Al migration by the vacancy mechanism in Na10LiAl11O22 in Cm (charge: 1, path: the easiest) was studied in ML-r2SCAN on a learned potential's paths, where its E_m equals 1.9 eV. Within ML-r2SCAN on a learned potential's paths, As diffusing interstitially in Ba2PtAs2 in C2/m (path: the easiest) is found to have an E_m of 0.6 eV. Within ML-r2SCAN+U on a learned potential's paths, Ni diffusing interstitially in NiWO4 in C2/m (ion charge: 3, path: the easiest) is found to have an E_m of 1.3 eV. Se diffusing interstitially in CaBe4Se5 in R3m (path: the easiest) was studied in ML-r2SCAN on a learned potential's paths, where its E_m equals 0.3 eV. Within ML-HSE06 on a learned potential's paths, Zn diffusing interstitially in ordered ZnTe0.875Se0.125 in F-43m (ion charge: 2, path: the easiest) is found to have an E_m of 0.5 eV. V_Ti migration in Ce6Zr4Ti2O21 in Cm (ion charge: 2, path: the easiest) was studied in ML-r2SCAN on a learned potential's paths, where its E_m equals 2.7 eV. Ag migration by the interstitial mechanism in Ag2GeS3 in Imm2 (path: the easiest) was studied in ML-r2SCAN on a learned potential's paths, where its E_m equals 0.1 eV. Within ML-HSE06 on a learned potential's paths, V_O migration in Ca8PtTi7O24 in I4mm (ion charge: -2, path: the easiest) is found to have an E_m of 0.7 eV. V_N migration in Bi(NO3)3 in P21/c (ion charge: 2, path: the easiest) was studied in ML-r2SCAN on a learned potential's paths, where its E_m equals 1.3 eV. Within ML-r2SCAN on a learned potential's paths, Zr migration by the vacancy mechanism in WZr5 in P6322 (path: the easiest) is found to have an E_m of 0.6 eV. Within ML-r2SCAN on a learned potential's paths, In diffusing interstitially in Sm3InS6 in Cmc21 (ion charge: 1, path: the easiest) is found to have an E_m of 0.7 eV. Within ML-HSE06 on a learned potential's paths, Mg migration by the interstitial mechanism in MgGa2O4 in Imma (charge: 2, path: the easiest) is found to have an E_m of 0.3 eV. Au migration by the vacancy mechanism in Pd2Au in I4/mmm (path: the easiest) was studied in ML-r2SCAN on a learned potential's paths, where its E_m equals 1.1 eV. Within ML-HSE06 on a learned potential's paths, O diffusing interstitially in SiO2 in P42/mnm (path: the easiest) is found to have an E_m of 0.4 eV. Within ML-HSE06 on a learned potential's paths, V_O migration in Ta2O5 in P42/mmc (ion charge: -2, path: the easiest) is found to have an E_m of 0.9 eV. Within ML-r2SCAN on a learned potential's paths, V_Nd migration in Nd2O2S in Pnnm (ion charge: 3, path: the easiest) is found to have an E_m of 2.6 eV. V_Zn migration in ZnGeN2 in I-42d (ion charge: 2, path: the easiest) was studied in ML-r2SCAN on a learned potential's paths, where its E_m equals 1.5 eV. Within ML-r2SCAN on a learned potential's paths, V_Au migration in Er5Au2Sb in I4/mcm (path: the easiest) is found to have an E_m of 1.8 eV. Ge diffusing interstitially in CaBaGe3 in I4mm (path: the easiest) was studied in ML-r2SCAN on a learned potential's paths, where its E_m equals 0.3 eV. Within ML-HSE06 on a learned potential's paths, V_O migration in C12H24HgI2O6 in C2/m (ion charge: -2, path: the easiest) is found to have an E_m of 1.0 eV. V_S migration in RbAgSO4 in P31c (ion charge: 2, path: the easiest) was studied in ML-r2SCAN on a learned potential's paths, where its E_m equals 1.5 eV. Within ML-r2SCAN on a learned potential's paths, Pt migration by the vacancy mechanism in Mg2ScZn6Pt3 in P-62m (path: the easiest) is found to have an E_m of 1.8 eV. V_O migration in Cs6NpO6 in R-3 (ion charge: -2, path: the easiest) was studied in ML-HSE06 on a learned potential's paths, where its E_m equals 0.8 eV. Within ML-r2SCAN+rVV10 on a learned potential's paths, V_Zn migration in ordered ZnTe0.25Se0.75 in P-43m (ion charge: 2, path: the easiest) is found to have an E_m of 1.1 eV.